ML estimates.

We ran ML-r2SCAN+rVV10 on orthorhombic ZnCuO2 (120) (Pna2_1) and found that its valence band maximum below the vacuum level is 5.34 eV.
We ran ML-r2SCAN meta-GGA on orthorhombic Zn2NaI3Br2 (110) (Cmcm) and found that its valence band maximum below the vacuum level is 6.67 eV.
When the (03-1) surface of CuFeF4 (P-1) is calculated with ML-r2SCAN+U+rVV10, the valence band maximum below the vacuum level is 6.39 eV.
When the (0001) surface of Li3Sr8Cu2Si4I2Cl3 (R-3m) is calculated with ML-r2SCAN+rVV10, the valence band maximum below the vacuum level is 3.24 eV.